To the reader: each result here is what a machine-learned model estimates the named functional would give, not a calculation or measurement. Some random noise has been added.

ML-predicted r²SCAN+rVV10 interfacial work of separation for the La (111)/B-ended ZrB2 (0001) junction incorporating Cl at an areal density of 7.7 nm^-2 (remark: this method has passed no lab check, and failed one on pairs that react): 3.6 J/m².
Next is C on the Mo sublattice immediately neighbouring S substituting for Mo in ML MoTe2, where ML-predicted HSE06 puts the binding energy (cost of moving the two defects far apart, all species neutral) at 0.6 eV.
For reference, the ML-predicted r2SCAN segregation energy (negative when the best interface site is more stable than a site inside the semiconductor) for a single S atom replacing Si at the buried interface of Mo3Si (A15)-covered Si (111) (remark: an idealized interface) is about -2.69 eV.
The table lists the ML-predicted HSE06 incremental binding energy (separate cluster and interstitial minus the combined complex, all neutral) for an interstitial Li atom bound to a monovacancy with one Si substituted in its first shell in α-Ge as about 1.9 eV.
The ML-predicted r2SCAN result for the work of adhesion (energy per area to part the interface into relaxed surfaces, leaving the impurity where the energy is lower) of the interface between Fe (110) and CaO (001) containing H at a coverage of 0.55 ML (remark: not checked against measurements) is about 0.5 J/m².
Density functional theory with ML-predicted HSE06 puts the E_bind for neutral defects (positive = bound) for the vacancy–silicon complex (VGa–SiGa) in InGaZnO₄ (P2/m, modeled as an ordered alloy) at 3.2 eV.
What does ML-predicted HSE06 give for the binding energy (positive if they attract) (between neutral defects) of the Sn–Zr complex (Sn$_{\mathrm{C}}$–Zr$_{\mathrm{i}}$) in diamond (carbon)? 1.6 eV.
At the ML-predicted HSE06 level, the binding energy of the complex (positive = bound) for neutral pair from neutral constituents for the lithium–rhenium complex (Liᵢ–Re_Ge) in Ge is about 1.3 eV.
Density functional theory with ML-predicted HSE06 puts the total binding energy for the dopant-decorated vacancy B2Al2V in diamond-cubic Ge (Fd-3m) (remark: all defects neutral) at 0.74 eV.
The ML-predicted HSE06 E_bind (neutral defects, energy cost of separating the pair) for a defect pair of an interstitial C atom and an interstitial Li atom in Si-I is 0.70 eV.
In the case of the Hf2Ga3/Ge (111) interface with a single Nb interstitial (remark: an idealized interface), the segregation energy (energy change on moving the dopant from inside the semiconductor to its most stable interface site) from ML-predicted r2SCAN is -3.5 eV.
Here the interfacial work of separation (both surfaces relaxed, impurity retained by the one that binds it more strongly) for an overlayer of CoAl (110) on baddeleyite-type ZrO2 (-111) with N at a dose of 5.3e14 cm^-2 at the buried interface (remark: this method failed a lab check: a work of adhesion's change between two substrates) is given by ML-predicted r²SCAN+rVV10 as 1.42 J/m².
Within ML-predicted HSE06, the binding energy (positive if they attract) (between neutral defects) for Fe on Si's site next to interstitial Co in diamond cubic Si (Fd-3m) comes to 2.02 eV.
Evaluating the neutral-interstitial binding energy for the PV cluster in silicon with a single Zr interstitial attached with ML-predicted HSE06 gives 2.78 eV.
The binding energy (positive if they attract) (between neutral defects) for a complex of an interstitial Ag atom and substitutional Sn in α-Ge, according to ML-predicted HSE06, is 0.0 eV.
In the case of the In (101)/ZnO (11-20) boundary decorated with B at a coverage of 1 ML (remark: not checked against measurements), the relaxed work of separation (cost per unit area of detaching the film, with the impurity on the more favourable face) from ML-predicted r2SCAN is about 0.63 J/m².
In the ML-predicted r²SCAN+rVV10 description of Au (001) deposited over an amount of Al equivalent to 0.82 ML on TaN-ended Ta2N (10-11) (remark: this method has passed no lab check, and failed one on pairs that react), the relaxed separation work is 2.7 J/m².
In the case of an interstitial Nb atom at the interface of TiAl2 on Si (001) (remark: an idealized interface), the interface segregation energy (referenced to the dopant inside the semiconductor, negative if the best interface site attracts it) from ML-predicted r2SCAN is about -1.6 eV.
